Values estimated by a neural network for known or invented materials

We ran ML-r²SCAN+rVV10 on the interchange of one Sb atom and one Se atom in Sb₈Se₉ in R-3m (charge: 0) and found that its E_f (close antisite pair) is 0.40 eV.